ML-r2SCAN with HSE06 band edges predicts that a substitutional Mg impurity at the Al site in lithium aluminum chloride Li₃AlCl₆ (space group #33) (remark: further charges may be stable) has an E(0/-) - E_VBM of 1.9 eV.

ML-r2SCAN+U gives Ta2CrCu2Ag3PdO12 (space group P-1) a formation enthalpy of -1.6 eV atom⁻¹.

ML-r2SCAN gives Ba3CaAl6Zn2 (space group P4mm) (remark: without LO-TO splitting) an ω_max(Γ) of 320 1/cm.

ML-r2SCAN+rVV10 predicts that the (110) surface of CsGaF3 (space group Fm-3m) has an E_vac − E_VBM of 6.2 eV.

ML-HSE06 predicts that melt-quenched amorphous S₀.₄₉Ge₀.₁₇Si₀.₁₆As₀.₁Se₀.₀₈ (remark: a learned potential made the glass) has an estimated band gap (tail states excluded) of 2.7 eV.

ML-r2SCAN predicts that ZrSi on InAlAs2(001) has a specific interfacial energy of 0.6 J m-2.

an ML model of the study of adsorption in HSE06 (starting from r2SCAN+rVV10's structures) gives a (112)-oriented surface of magnesium beryllium sulfide MgBeS₂ (space group #115) a HSE06-calculated sulfur adsorption energy ΔE_S of 0.7 eV.

ML-r2SCAN with HSE06's shift gives amorphous Sb11Si7As54S28 (remark: a learned potential made the glass; this method failed a lab check) an estimated Tauc gap of 1.0 eV.